# Neural-network predictions for known or invented materials (not calculations)

According to ML-r2SCAN+rVV10, monoclinic Na<sub>2</sub>VGaI<sub>4</sub> (P2/m) has an estimated band gap of 1.59 eV.
According to ML-r2SCAN+rVV10, monoclinic C<sub>8</sub>H<sub>13</sub>N<sub>2</sub>O<sub>5</sub>P (Pc) has an estimated band gap of 3.89 eV.